# Neural-network predictions (not simulated directly)

Tl2BiInS4 in R-3m by ML-DFT-r2SCAN -> frequency of the highest longitudinal optical (LO) mode at the Γ point 270 cm⁻¹
Sr2Mn(PO4)2 in P21/c, No. 14 by ML-r2SCAN+U -> frequency of the highest longitudinal optical (LO) mode at the Γ point 1152 cm⁻¹